Formula & Symmetry & System & Method & Heat-carrier mean free path (median) [nm] \\
\hline
Br$_4$I$_2$K$_2$Pd & I4/mmm & at 300 K & ML-r²SCAN+rVV10 & 3.04 \\
monoclinic BaCa$_2$SnSe$_4$ & P2/m, no. 10 & at 300 K & ML-r²SCAN+rVV10 & 7.2 \\
monoclinic SO$_3$ & P2$_1$/c, no. 14 & at 300 K & ML-r²SCAN+rVV10 & 4.5 \\
rhombohedral CsHoS$_2$ & R$\bar{3}$m, no. 166 & at 300 K & ML-r²SCAN+rVV10 & 24.8 \\
monoclinic Sr$_2$Pa$_2$O$_7$ & C2/m, no. 12 & at 300 K & ML-DFT (r2SCAN) & 26.4 \\
orthorhombic La$_2$ThO$_5$ & Pnma, no. 62 & at 300 K & ML-DFT (r2SCAN) & 31.8 \\
tetragonal RbIn$_3$ & I$\bar{4}$m2, no. 119 & at 300 K & ML-DFT (r2SCAN) & 16.0 \\
orthorhombic RbGd$_2$CuSe$_4$ & Cmcm, no. 63 & at 300 K & ML-r²SCAN+rVV10 & 30.8 \\
Fr6FeSe4 & P63mc & at 300 K & ML-DFT (r2SCAN) & 13.0 \\
monoclinic Mg$_2$ZnSbAs & P2$_1$/m, no. 11 & at 300 K & ML-r²SCAN+rVV10 & 15.5 \\
rhombohedral Cs$_3$Bi$_3$Te$_2$S$_4$ & R$\bar{3}$m, no. 166 & at 300 K & ML-r²SCAN+rVV10 & 11.8 \\
monoclinic Ba$_4$Sr$_6$Ca$_3$Ni$_2$S$_{15}$ & P2$_1$/c, no. 14 & at 300 K & ML-r²SCAN+rVV10 & 38 \\
monoclinic BaCuNpO$_6$ & C2, no. 5 & at 300 K & ML-r²SCAN+U & 16.8 \\
monoclinic Sr$_2$TiS(PS$_4$)$_2$ & Cc, no. 9 & at 300 K & ML-DFT (r2SCAN) & 9.0 \\
monoclinic CuGaO(AsO$_4$) & P2$_1$/c, no. 14 & at 300 K & ML-DFT (r2SCAN) & 52 \\
trigonal AgNiAuBr$_6$ & P$\bar{3}$1c, no. 163 & at 300 K & ML-r²SCAN+U & 11.7 \\
KTl2ScF6 & Fm-3m & at 300 K & ML-DFT (r2SCAN) & 1.69 \\
monoclinic Pr$_2$SiO$_5$ & P2$_1$/c, no. 14 & at 300 K & ML-DFT (r2SCAN) & 31.1 \\
orthorhombic La$_2$ZnSnO$_6$ & Cmme, no. 67 & at 300 K & ML-r²SCAN+U & 23.0 \\
monoclinic RaSr$_5$O$_6$ & C2/m, no. 12 & at 300 K & ML-DFT (r2SCAN) & 38 \\
monoclinic KCu$_3$Te$_2$ & C2/m, no. 12 & at 300 K & ML-DFT (r2SCAN) & 8.5 \\
Mn2PO3 & P-3m1 & at 300 K & ML-r²SCAN+U & 19.5 \\
orthorhombic Ca$_2$YSbO$_6$ & Cmm2, no. 35 & at 300 K & ML-DFT (r2SCAN) & 8.6 \\
Na14Cd3Sb4O20 & P-1 & at 300 K & ML-DFT (r2SCAN) & 23.9 \\